Machine-learning estimates, not calculations

Within surrogate r²SCAN+rVV10, Bi2Te2S (0001) (R-3m) with a ZrO2 (100) (Pca21) overlayer is found to have an ideal work of separation (W_sep) of 0.41 J/m².

MgCl2 (0001) (P-3m1) with a Mo3B2 (100) (P4/mbm) overlayer was studied in surrogate r²SCAN+rVV10 (remark: this method failed a lab check: work of separation), where its ideal work of separation (W_sep) equals 0.51 J/m².

Within surrogate r²SCAN+rVV10, Ca2SnO4 (010) (Pbam) with a Pd (100) (Fm-3m) overlayer (remark: this method failed a lab check: work of separation) is found to have an ideal work of separation (W_sep) of 1.72 J/m².

Within surrogate r²SCAN+rVV10, Pm-3m BaMoO3(110) on P21/m In6S7(100) (remark: this method failed a lab check: work of separation) is found to have an ideal work of separation (W_sep) of 1.3 J/m².

Within surrogate r²SCAN+rVV10, Li2ZrF6 (10-11) (P-31m) with a HfH2 (112) (I4/mmm) overlayer (remark: this method failed a lab check: work of separation) is found to have an ideal work of separation (W_sep) of 0.7 J/m².

Ce (111) in contact with ZnF2 (110) was studied in surrogate r²SCAN+rVV10 (remark: this method failed a lab check: a work of adhesion's change between two substrates), where its separation work equals 1.64 J/m².

Y3TaO7 (010) (C2221) with a ZrO2 (100) (Pca21) overlayer was studied in surrogate r²SCAN+rVV10, where its ideal work of separation (W_sep) equals 1.97 J/m².

Within surrogate r²SCAN+rVV10, Ba2BiSbO6 (10-11) (R-3) with a GdVO4 (110) (I41/amd) overlayer is found to have an ideal work of separation (W_sep) of 0.94 J/m².

Within surrogate r²SCAN+rVV10, HfS3 (001) (P21/m) with a MoSi2 (101) (I4/mmm) overlayer (remark: this method failed a lab check: work of separation) is found to have an ideal work of separation (W_sep) of 0.77 J/m².

Within surrogate r²SCAN+rVV10, Gd2BiO2 (103) (I4/mmm) with a NbPd3 (101) (I4/mmm) overlayer is found to have an ideal work of separation (W_sep) of 2.78 J/m².

RbI (110) (Fm-3m) with a RbLaS2 (0001) (R-3m) overlayer was studied in surrogate r²SCAN+rVV10, where its ideal work of separation (W_sep) equals 0.29 J/m².

Ti2GaN (0001) (P63/mmc) with a Ti6O (10-10) (P-31c) overlayer was studied in surrogate r²SCAN+rVV10, where its ideal work of separation (W_sep) equals 3.96 J/m².